NaPO3 (P-1), N on O's site / ML-r²SCAN with HSE06 band edges (remark: further charges may be stable) / transition level below conduction band (0/-1): 4.6 eV
Np6Mn3Co3As14 (Pmn21) / ML-DFT-r2SCAN / elastic constant (C13): 53 GPa
As3 Ba2 Pd3 (Immm) / ML-DFT-r2SCAN / states at the Fermi level: 0.31 per eV per atom
C7In6N4NiS2 (P21/c) / ML-r²SCAN+rVV10 shifted to the HSE06 gap / birefringence at long wavelengths: 0.19
ScPtAl2 (Cmcm) / ML-DFT-r2SCAN / resistivity times mean free path along worst axis: 25 ×10⁻¹⁶ Ω m²
Cu1 Ir2 Ti1 (P4/mmm) / ML-DFT-r2SCAN / elastic constant (C13): 209 GPa
Al1 Gd3 Mg1 S7 (P63), temp. 300 K / ML-DFT-r2SCAN / lattice thermal conductivity: 2.0 W/(m K)
Mg3 Mo1 Pt2 (Pmc21) / ML-DFT-r2SCAN / permittivity at 633 nm (ε2): 23